# A fitted model's guesses for materials that may not exist

Within ML-r2SCAN+rVV10, monoclinic scandium aluminum bromide ScAl₁₅Br₄₈ (010) (space group #8) is found to have a surface energy γ of 0.13 J/m^2. cubic W-Y-Ag compound WY₄Ag (space group #216) was studied in ML-r2SCAN, where its compression modulus equals 65 GPa. amorphous Si–Al–Ca–O–N (21.4 at.% Si, 13.7 at.% Al, 5.2 at.% Ca, 41.8 at.% O and 17.9 at.% N) was studied in ML-r2SCAN+rVV10 (remark: a learned potential made the glass), where its ΔEf equals -2.50 eV/atom. Within ML-r2SCAN, orthorhombic SrLa₃O₄Se₃ (space group #38) is found to have a ΔEf of -2.89 eV/atom. the CdMgTe (Cd fraction 0.75)/InSb heterojunction, coherently strained to (001)-oriented In₀.₈₇₅Ga₀.₁₂₅Sb was studied in ML-HSE06+SOC (remark: this method failed a lab check), where its valence band offset Ev(first layer) − Ev(second layer) equals -0.87 eV. Within ML-r2SCAN+rVV10 with HSE06 band edges, WO₃(001) grown on CaI₂(0001) is found to have a valence band offset Ev(film) − Ev(substrate) of -1.75 eV. the LaAl₀.₅Sc₀.₅O₃/KTa₀.₂₅Nb₀.₇₅O₃ heterojunction, coherently strained to (001)-oriented CaTiO₃ was studied in an ML model of a dielectric-dependent hybrid+SOC (remark: this method failed a lab check), where its conduction band offset Ec(second layer) − Ec(first layer) equals -3.43 eV. Within ML-HSE06, monoclinic calcium molybdate (CaMoO₄) (space group #14) is found to have a predicted VBM–CBM gap of 5.66 eV.